ML estimates for known or invented materials:

Q: What does ML-r2SCAN meta-GGA give for Ca3Pd4Sn4 (Immm)?
A: The zero-point energy is 22.3 meV per atom.

Task: estimate the ML-r2SCAN meta-GGA result for SrCa3Hf3SnO12 (C2/c).
Answer: zero-point energy 59.4 meV per atom

Q: What does ML-r2SCAN+rVV10 give for Ba10MgAgBi5As2 (C2/c)?
A: The zero-point energy is 14.7 meV per atom.

Q: What does ML-r2SCAN+U give for AmCrO4 (P2_1/c)?
A: The zero-point energy is 65.9 meV per atom.

Q: What does ML-r2SCAN meta-GGA give for Ti3NiIn2N (Fd-3m)?
A: The zero-point energy is 42.5 meV per atom.

Task: estimate the ML-r2SCAN meta-GGA result for SrCu4TiO(PO4)4 (P42_12).
Answer: zero-point energy 86 meV per atom

Task: estimate the ML-r2SCAN+rVV10 result for MgCaZnSbAs (Cmc21).
Answer: zero-point energy 29.0 meV per atom

Q: What does ML-r2SCAN+rVV10 give for SbTeN3 (R-3)?
A: The zero-point energy is 67.9 meV per atom.

Task: estimate the ML-r2SCAN meta-GGA result for ZnScAlS4 (Imma).
Answer: zero-point energy 44.0 meV per atom

Q: What does ML-r2SCAN meta-GGA give for Zr4Co4Si7 (I4/mmm)?
A: The zero-point energy is 48.6 meV per atom.

Task: estimate the ML-r2SCAN+rVV10 result for RaCaMgSb2 (Cmc2_1).
Answer: zero-point energy 23.2 meV per atom

Task: estimate the ML-r2SCAN meta-GGA result for Y5Co4 (I4/m).
Answer: zero-point energy 24.5 meV per atom